Neural-network predictions for real and hypothetical materials (not simulated directly)

- Hf-Si-Al-O-N glass (cation ratio Hf:Si:Al = 55:35:10, N/(N+O) = 0.42): ML-r2SCAN with HSE06's shift (remark: a learned potential made the glass; this method failed a lab check) estimated optical band gap E_g from the Tauc plot 3.89 eV
- amorphous Hf65La27Si8 oxide: ML-r2SCAN with HSE06's shift (remark: a learned potential made the glass; this method failed a lab check) estimated optical band gap E_g from the Tauc plot 5.59 eV